BaCa2Ge3O9 in I212121, at 300 K | ML-r²SCAN | median lifetime of heat-carrying phonons 7.3 ps